Approximate values from a learned model for possibly hypothetical materials:

At the ML-r2SCAN+U+rVV10 level, MnNbCl6 (P-31c) shows a bulk modulus of 20.2 GPa. According to ML-r²SCAN, Ti2Pt2AuBi (I-42d) has a bulk modulus of 150 GPa.